Estimated by a model fitted to DFT

Task: estimate the ML-r²SCAN+rVV10 result for Im-3m V(110) on P-4m2 InGaSb2(100) [zincblende (110)] (remark: this method failed a lab check: work of separation).
Answer: work of separation 2.41 J/m²

Task: estimate the ML-r²SCAN+rVV10 result for P6/mmm NbAu2(11-20) on Fm-3m Al(110).
Answer: work of separation 3 J/m²

Q: What does ML-r²SCAN+rVV10 give for F-43m GaSb(110) on P21/m HfS3(001)?
A: The work of separation is 0.22 J/m².

Q: What does ML-r²SCAN+rVV10 give for Pm-3m TmMg(100) on I41/amd Sn(100)?
A: The work of separation is 2.46 J/m².

Q: What does ML-r²SCAN+rVV10 give for Ti₃AlN(110) on top of LaLuO₃(100) (remark: this method failed a lab check: work of separation)?
A: The work of separation is 2.39 J/m².

Task: estimate the ML-r²SCAN+rVV10 result for CaS(100) on top of Na₂Se(111).
Answer: work of separation 0.49 J/m²

Task: estimate the ML-r²SCAN+rVV10 result for Fm-3m CeO2(111) on P-3m1 CaI2(0001).
Answer: work of separation 0.24 J/m²

Q: What does ML-r²SCAN+rVV10 give for Be(0001) on YB-ended YB2(11−21) (aluminium diboride structure) (remark: this method has passed no lab check, and failed one on pairs that react)?
A: The work of separation is 2.93 J/m².

Q: What does ML-r²SCAN+rVV10 give for SrNbO₃(010) on top of hexagonal CuAlO₂(10-10) (remark: this method failed a lab check: work of separation)?
A: The work of separation is 1.15 J/m².

Task: estimate the ML-r²SCAN+rVV10 result for Pb(111) on top of PtS₂(0001) (remark: this method failed a lab check: work of separation).
Answer: work of separation 0.69 J/m²

Task: estimate the ML-r²SCAN+rVV10 result for HoTl(111) on top of TaRu(101).
Answer: work of separation 2.99 J/m²

Q: What does ML-r²SCAN+rVV10 give for P6/mmm AlB2(0001) on Fm-3m TiN(100)?
A: The work of separation is 1.88 J/m².